# Values estimated by a neural network for materials that may not exist (not calculations)

VRu2Co8 (C2/m)
functional: ML-r2SCAN
real part of the dielectric function at 633 nm: -8.5

La7Si3 (Immm)
functional: ML-r2SCAN
√⟨v_F²⟩: 2.33 ×10⁵ m/s

FeGa2(AsO4)3 (C2)
functional: ML-r2SCAN+U and HSE06
sub-gap reflectivity R: 0.0634

Hf3ZrS8 (R-3m), As_S defect
functional: ML-HSE06
remark: further charges may be stable
Ec − ε(+/0): 1.10 eV

BaSr8Cu5Ag5 (P-42_1m)
functional: ML-r2SCAN
product of electrical resistivity ρ and carrier mean free path λ: 27.9 ×10⁻¹⁶ Ω m²

Ba2Ir3Ga (Fmmm)
functional: ML-r2SCAN
mean ε2 over 800–2500 nm (interband only, no Drude term): 22.2

C6H6MnCl8O4 (C2/c)
functional: ML-r2SCAN+rVV10
DOS effective mass md* of the conduction band: 7.3 mₑ

Zr5H3 (P6_3/mcm), neutral V_H defect, H-rich
functional: ML-r2SCAN
formation energy without structural relaxation: 1.96 eV

C8H9FZr6O (P-1)
functional: ML-HSE06
predicted SOC-corrected band gap: 1.56 eV

La3Mg2Zn7 (R-3m)
functional: ML-r2SCAN
interband imaginary permittivity ε″ at 2 eV: 22.2

MgGe6Bi6 (P6/mmm)
functional: ML-r2SCAN
spin-orbit-corrected cohesive energy E_coh: 2.54 eV per atom

Y2MoO6 (Pnc2)
functional: ML-r2SCAN+U
logarithmic volume derivative of the magnetic moment: 0.21